Calculated results with some random noise added

We ran approximate DFT-HSE06 on the In-Si pair (In$_\text{Hf}$–Si$_\text{Hf}$) in monoclinic HfO$_{2}$ in P2$_{1}$/c (remark: the host may rearrange around In_Hf–Si_Hf(+2); the host may rearrange around In_Hf(+1)) and found that its E$_{b}$ (energy cost of separating the pair) for In$_\text{Hf}$ (q = +1) + Si$_\text{Hf}$ (q = +1) ⇌ (In$_\text{Hf}$-Si$_\text{Hf}$) (q = +2) is 0.52 eV.